# Machine-learning estimates for known or invented materials (not calculations)

| Formula | Symmetry | Theory | Imaginary dielectric function ε_2 (interband only) at 5 eV |
|---|---|---|---|
| Ca3PtMg3Sn2 | P-62m | ML-r2SCAN | 5.24 |
| Hf3Ti2Zn5Au4 | Pnn2, orthorhombic | ML-r2SCAN | 9.9 |
| Ta3Al8In | P3m1, trigonal | ML-r2SCAN | 12.9 |
| CaPt5P2 | Pm, monoclinic | ML-r2SCAN | 7.39 |
| La4Zn2FeRuN2 | Cmmm, orthorhombic | ML-r2SCAN | 6.45 |
| Sr2MgNi16 | R3m, rhombohedral | ML-r2SCAN | 4.97 |
| BaMg2Al9 | R-3m, rhombohedral | ML-r2SCAN | 2.56 |
| ordered Ge2Ga0.5Al2.5 | C2/m, monoclinic | ML-r2SCAN | 7.29 |